ML-DFT (r2SCAN) predicts that Sc2HfSnO in #123 has an unscreened free-carrier plasma energy ħω_p of 3.1 eV. ML-DFT (r2SCAN) predicts that PrZr4Si2 in Pnnm has an elastic tensor component C44 of 59 GPa. ML-r²SCAN+U+rVV10 gives Rb2MnCl5 in I4mm a Curie-Weiss temperature θCW of 28 K. ML-r²SCAN shifted to the HSE06 gap gives Cs2MoH2SO8 in P-1 a birefringence in the long-wavelength limit of 0.05. ML-DFT (r2SCAN) gives Y5Co4Rh in #123 a maximum sphere-projected spin moment of 1.5 μ_B. ML-DFT (r2SCAN) gives Sc2IrB in #216 an electronic density of states N(EF) with SO coupling of 0.38 per eV per atom. ML-r²SCAN+rVV10 predicts that BaRuCl6 in #2 has a net magnetization of 0.02 T. ML-DFT (r2SCAN) predicts that HfCo3B in #221 has a magnitude of the spin polarization at the Fermi level of 1 %. ML-DFT (r2SCAN) predicts that Tl2InTaS5 in #7 has an effective LO phonon energy ħω_LO of 20 meV. ML-DFT (r2SCAN) gives Ba(OH)F in #19 a frequency of the highest longitudinal optical (LO) mode at the Γ point of 3570 cm-1. ML-r²SCAN shifted to the HSE06 gap predicts that Rb2NbF7 in P21/c has a direct absorption edge (α = 10 μm⁻¹) of 7.5 eV. ML-r²SCAN + SOC gives Cs2Sc2SnS6 in C2/m a conduction-band spin-splitting coefficient α of 0.000 eV Å.